At the ML-r2SCAN+U and HSE06 level, MnZrF6·5H2O (space group C2) shows an electronic permittivity of 2.17.
According to ML-r²SCAN, LiS2Sb (space group I-42d) has an electronic permittivity by r2SCAN of 6.90.
At the ML-r2SCAN+U and HSE06 level, MgNbNiO6Sc (space group Pmc21) shows an electronic permittivity of 4.32.
According to ML-r²SCAN, CdTe (space group F-43m) has an electronic permittivity by r2SCAN of 7.50.